{"compound": "WTa₂O₈", "space_group": "Cmcm", "system": "V_O migration, ion charge: -2, path: the easiest", "method": "ML-r²SCAN on a learned potential's paths", "migration barrier [eV]": 0.95}
{"compound": "DyCl₂F", "space_group": "C2/c", "method": "ML-HSE", "electronic permittivity": 3.12}
{"compound": "V₁₅AsP₆₄", "space_group": "C2", "system": "V/As site exchange, charge: 0", "method": "ML-r²SCAN", "energy to exchange two nearby atoms [eV]": 1.83}
{"compound": "R32 Ni3S2(10-11) on P21/c HfO2(10-1), fit 2", "method": "ML-r²SCAN+rVV10 with HSE06 band edges", "remark": "this method failed a lab check", "electron barrier [eV]": 2.48}
{"compound": "PtNa₂KO₂", "space_group": "Pnnm", "system": "carbon replacing oxygen", "method": "ML-DD-RSH-CAM", "remark": "further charges may be stable", "transition level above valence band (0/-1) [eV]": 2.78}
{"compound": "Co₂MnSi(110) deposited on ScAl₃N₄(010) [wurtzite (11-20)]", "method": "ML-r²SCAN+rVV10", "remark": "this method failed a lab check", "work of separation [J/m²]": 1.91}
{"compound": "amorphous Ge49Ta43Ni8 oxide", "method": "ML-r²SCAN+rVV10", "remark": "a learned potential made the glass", "Young's modulus [GPa]": 72}
{"compound": "Pt₂AsSe", "space_group": "P6̄m2", "method": "ML-r²SCAN+rVV10", "bulk modulus [GPa]": 159}
{"compound": "Ga₆PbPt₄P₆", "space_group": "R3̄", "system": "(112̄0) face", "method": "ML-GGA-PBEsol", "work function [eV]": 4.59}
{"compound": "CrLiK₂Br₆", "space_group": "I4₁/acd", "method": "ML-r²SCAN+U+rVV10", "formation energy [eV per atom]": -1.53}
{"compound": "Sr₁₅Cu₈Si₃₀Pt₂₃", "space_group": "C2/m", "method": "ML-r²SCAN", "shear modulus [GPa]": 49}
{"compound": "Ce2SeCl4", "space_group": "R-3m", "method": "ML-r²SCAN+U", "shear modulus [GPa]": 13.9}
{"compound": "NbSn₂Sr₃O₉", "space_group": "C2/m", "method": "ML-r²SCAN+U", "formation energy [eV per atom]": -2.77}
{"compound": "ZnTi₂N", "space_group": "C2/m", "system": "(010) face", "method": "ML-GGA-PBEsol", "work function [eV]": 3.92}
{"compound": "Zr₂WO₁₂N₂", "space_group": "Pbcn", "method": "ML-r²SCAN", "predicted band gap [eV]": 3.69}
{"compound": "KSbTeSe", "space_group": "Pbcm", "method": "ML-HSE", "predicted band gap [eV]": 1.40}